The numbers that follow are not calculations or measurements: all are machine-learned estimates of what the specified method would give. Some random noise has been added.

Based on estimated r²SCAN, the segregation energy (dopant energy at the best interface site minus that inside the semiconductor) for one B atom in an interstitial position located at the silicon(110)/ZrVSi (relaxed from COD 9008332) boundary (remark: an idealized interface) is estimated at about -3.2 eV.
For an extra C atom between lattice sites held at a vacancy with two C on neighbouring lattice sites in diamond cubic Si, we find the estimated HSE06 attachment energy (one extra neutral interstitial joining a neutral cluster, positive if bound) to be 3.0 eV.
Going by estimated r²SCAN, the bulk-to-interface transfer energy (dopant energy at the best interface site minus that in the semiconductor) for substitutional C on the Si site in the interfacial region of amorphous La0.8Si0.2O1.6/silicon(001) (remark: an idealized interface; a learned potential made the glass) should be -0.8 eV.
The table lists the estimated HSE06 binding energy (positive if they attract) (between neutral defects) for a defect pair of H in an interstitial position and a Cr atom occupying a Ge lattice site in zinc-blende Si₀.₅Ge₀.₅ (long-range-ordered alloy) as about 2.7 eV.
Checked the estimated HSE06 binding energy of the complex (energy released on pairing) for neutral defects for a manganese–sulfur defect pair (Mn_{i}–S_{i}) in silicon-I and got 1.22 eV.
Evaluating the best-site segregation energy (interface minus semiconductor interior) for In on the Si sublattice placed at the PdGa (relaxed from COD 8103055)-on-silicon(001) interface (remark: an idealized interface) with estimated r²SCAN gives -1.63 eV.
Result for Pd_Si–Zrᵢ in Si (elemental silicon), estimated HSE06 level, binding energy of the complex (neutral pair from neutral constituents, isolated defects minus complex): about 2.0 eV.
If you need the interface segregation energy (referenced to the dopant inside the semiconductor, negative if the best interface site attracts it) for a single Ta interstitial where VIr3 meets silicon(111) (remark: an idealized interface), estimated r²SCAN gives -2.39 eV.
Entry for Ba_Si-F_Ge in zinc-blende SiGe (F-43m, ordered alloy phase): estimated HSE06 binding energy (positive if they attract) (between neutral defects) = 3.8 eV.
System: interstitial H next to interstitial Nb in zinc-blende ZnS (F-43m); functional: estimated HSE06; complex binding energy for neutral pair from neutral constituents (positive if bound): about 2.3 eV.
For the work of separation for titanium aluminide (101) on tetragonal zirconia-structured hafnium oxide (001) with Cr at 0.17 monolayer coverage where the two meet (remark: this method failed a lab check: a work of adhesion's change between two substrates), the estimated r2SCAN+rVV10 value is 1.5 J m-2.
Density functional theory with estimated HSE06 puts the binding energy Eb (positive = bound) for neutral pair from neutral constituents for Cd on Ge's site next to interstitial Hf in diamond-cubic Ge (Fd-3m) at about 1.79 eV.
For the Zn interstitial at the interface of tantalum monoboride on silicon(110) (remark: an idealized interface), estimated r²SCAN gives the segregation energy (final minus initial energy as the dopant leaves the semiconductor interior for the best interface site) as about -1.97 eV.
With the estimated r²SCAN functional, the segregation energy (best interface site versus semiconductor bulk, negative values favour pile-up) for substitutional P at the buried interface of Yb3Si5-covered SiGe(001) (remark: an idealized interface) works out to -1.36 eV.
According to estimated HSE06, the incremental binding energy (separate cluster and interstitial minus the combined complex, all neutral) for the defect in diamond-cubic Ge (Fd-3m) made by adding the Fe_i defect to a vacancy decorated with one In on adjacent substitutional sites equals about 2.19 eV.
